formula; space group; case; functional; remark; result
InSiO₃; C2/c; -; ML-r2SCAN; -; conduction-band effective mass 1.3 m₀
amorphous Sc0.9Ta0.1O1.37N0.15 on InAlAs2; -; -; ML-r2SCAN with hybrid band edges; "a learned potential made the glass; this method failed a lab check"; conduction band offset ΔEc (positive if lower in InAlAs₂) 1.6 eV
CaSi₂S₅; I-42d; -; ML-HSE06; -; estimated bandgap energy 4.0 eV
Cu₂Mn₅La₄; P2/m; -; ML-r2SCAN; -; bulk modulus B 46 GPa
ordered In₀.₇₅Al₀.₂₅As; P-43m; migration of the In interstitial, ion charge: 3, path: the easiest; ML-r2SCAN+rVV10 on a learned potential's paths; -; barrier height for migration 0.8 eV
glassy Sn₂₃.₆Al₇.₄W₂.₇O₆₆.₃; -; -; ML-r2SCAN+rVV10; a learned potential made the glass; Young's modulus of elasticity 129 GPa
ScZrIr2; P4/mmm; (101) surface; ML-r2SCAN; -; surface formation energy 1.8 J/m^2
HgCu₄Ge₂S₇; Cc; neutral S vacancy (V_{S}), S-rich conditions; ML-r2SCAN; -; energy of formation 1.4 eV
ZnSiAsP; I2₁2₁2₁; Pd replacing Zn (Pd_{Zn}); ML-r2SCAN with HSE06 band edges; further charges may be stable; transition level ε(+1/0) measured from the VBM 0.3 eV
glassy Si–B–Y–O–N (29.6 at.% Si, 4.6 at.% B, 4.2 at.% Y, 39.4 at.% O and 22.1 at.% N); -; -; ML-r2SCAN with HSE06's shift; "a learned potential made the glass; this method failed a lab check"; estimated optical gap E_opt from Tauc extrapolation 5.1 eV
Al2SbAs; I-42d; at 300 K; ML-r2SCAN+rVV10; -; monoisotopic lattice thermal conductivity 43 W/(m·K)
Ag₃Mg₇; C2/m; -; ML-r2SCAN; -; plasma energy 6.7 eV
junction between InGaAs (In content 6.25%) and In₀.₈₇₅Ga₀.₁₂₅As₀.₈₇₅P₀.₁₂₅, pseudomorphic on GaAs(001); -; -; ML-HSE06+SOC; this method failed a lab check; conduction band offset ΔEc (positive if lower in In₀.₀₆₂₅Ga₀.₉₃₇₅As) -0.4 eV
CrPTeS₃(401); C2/m; -; ML-r2SCAN+rVV10; -; surface formation energy 0.3 J/m^2
ordered La₃In₀.₇₅Ga₀.₂₅Pd; Pm-3m; -; ML-r2SCAN; -; plasma energy 2.1 eV
Rh₃BaP₂; C2/m; -; ML-r2SCAN; -; shear modulus of elasticity 54 GPa